A fitted model's guesses for possibly hypothetical materials.

We ran ML-r2SCAN on the point defect V_{O}^× in manganese aluminum niobium oxide (Mn7Al8NbO24) in R32, rhombohedral (μ_O at the O-rich limit) and found that its formation energy E_f is 4.34 eV.
We ran ML-r2SCAN on the point defect V_{Si}^× in hafnium titanium silicide (HfTi2Si3) in Immm, orthorhombic (μ_Si at the Si-rich limit) and found that its formation energy E_f is 1.99 eV.